Estimates, from a fitted model

compound | ML-estimated optical refractive index
As2 Eu2 Ge1 (P2_1/c, No. 14) 3.6
K0.05Cs0.95Cl 1.6
H1 Hg1 (I4/mmm, No. 139) 2.2
CsTbV4S12 2.7
Ga1 K1 O4 Ti1 (Pbcm, No. 57) 1.8
F4 Na1 Tm1 1.4
K2PbCl6 1.8
O20 Sc12 Si1 2.0
H4 Mg1 O10 P2 Zn2 1.6
Eu1 Fe1 Se8 V2 (I4_1/amd, No. 141) 3.2
As1 O9 Rb1 Si3 1.6
NdHoO3 2.1
H8 I6 N2 Se1 2.2
Cs2 Mn1 O2 1.9
Ni2 O12 Rb2 Te3 1.8
CdSe0.57S0.43 2.5
La0.6Ce3.4Si4O3.24N6.88Cl0.88 2.1
KB3Sb2O8 1.8
Se0.96S0.04 3.0
Ge1 Sb2 Zn1 3.7
In1.92La0.08O3 2.1
Ag1 F3 Fe1 1.7
Ba2 Rb1 S10 Ta3 (P4/mmm, No. 123) 2.8
In2 S5 Sr2 2.3
Br4 H8 N2 Pt1 1.9
Sr(CoO2)2 2.3
Cs1 Fe1 O8 Si3 1.6
Cs2Rb2Ti6Bi2O17 2.2
O12 S3 Tl2 Zn2 1.7
B2 Nd2 O12 Ti3 2.1
Pb0.621Cd0.3Sr0.0632Ca0.0158F2 1.7
La2 O7 Sb1 Sc1 2.0